Approximate values from a learned model for known or invented materials (not first-principles results):

amorphous AlSrSiOx (Al:Sr:Si = 56:37:7) was studied in an ML model of a learned potential, where its density equals 3.47 g/cm³. amorphous Al62Sc21Si17 oxide was studied in an ML model of a learned potential, where its density equals 2.98 g/cm³. Within an ML model of a learned potential, amorphous Si-Y-O-N (cation ratio Si:Y = 78:22, N/(N+O) = 0.12) is found to have a density of 2.98 g/cm³. Within an ML model of a learned potential, amorphous Ga41Te41S18 is found to have a density of 4.70 g/cm³. amorphous Ge–Si–As (57 at.% Ge, 5 at.% Si and 38 at.% As) was studied in an ML model of a learned potential, where its density equals 4.79 g/cm³. Within an ML model of a learned potential, amorphous La51Si43Ti6 oxide is found to have a density of 4.67 g/cm³. amorphous La44Si34Y22 oxide was studied in an ML model of a learned potential, where its density equals 4.95 g/cm³. amorphous Si66Al34 oxynitride with 30% N was studied in an ML model of a learned potential, where its density equals 2.68 g/cm³. Within an ML model of a learned potential, amorphous Al53Y32La9As6 oxide is found to have a density of 4.17 g/cm³. amorphous Al–Ga–Te (9 at.% Al, 3 at.% Ga and 88 at.% Te) was studied in an ML model of a learned potential, where its density equals 5.52 g/cm³. Within an ML model of a learned potential, amorphous Ge–Sb–Se (22 at.% Ge, 21 at.% Sb and 57 at.% Se) is found to have a density of 4.79 g/cm³. amorphous Ti-Si-Ta-O-N (cation ratio Ti:Si:Ta = 39:38:23, N/(N+O) = 0.37) was studied in an ML model of a learned potential, where its density equals 4.68 g/cm³. Within an ML model of a learned potential, amorphous Al-Si-O-N (cation ratio Al:Si = 56:44, N/(N+O) = 0.4) is found to have a density of 2.86 g/cm³. amorphous Ga–Te–Se (7 at.% Ga, 46 at.% Te and 47 at.% Se) was studied in an ML model of a learned potential, where its density equals 5.09 g/cm³. amorphous As24Sn11Ge5Te36Se24 was studied in an ML model of a learned potential, where its density equals 5.14 g/cm³. Within an ML model of a learned potential, amorphous Si–As–Sb–Te–Se (13 at.% Si, 14 at.% As, 15 at.% Sb, 13 at.% Te and 45 at.% Se) is found to have a density of 4.35 g/cm³.